Surrogate-model predictions

When Pnma SrNbO3(010) on Pm-3m HfIr3(100) is calculated with ML-estimated r2SCAN+rVV10, the work of separation is 3.99 J/m2.
We ran ML-estimated r2SCAN+rVV10 on P4/mmm PdHg(111) on Pnma Ca2Sn(100) (remark: this method failed a lab check: work of separation) and found that its work of separation is 2.15 J/m2.
We ran ML-estimated r2SCAN+rVV10 on LaSe(100) grown on CuAl2(211) and found that its work of separation is 1.47 J/m2.
When Cu2MgSiSe4(010) grown on TiO2(101) [I41/amd] is calculated with ML-estimated r2SCAN+rVV10, the work of separation is 0.29 J/m2.
We ran ML-estimated r2SCAN+rVV10 on monoclinic MoO2(10-1) grown on BaAg5(11-21) and found that its work of separation is 1.22 J/m2.
When LaZn5(0001) grown on CoSn(0001) is calculated with ML-estimated r2SCAN+rVV10, the work of separation is 3.29 J/m2.
When ZrH2(101) grown on ZnSiAs2(100) is calculated with ML-estimated r2SCAN+rVV10 (remark: this method failed a lab check: work of separation), the work of separation is 1.41 J/m2.
We ran ML-estimated r2SCAN+rVV10 on Si2N2O(110) grown on BaTe(100) and found that its work of separation is 1.69 J/m2.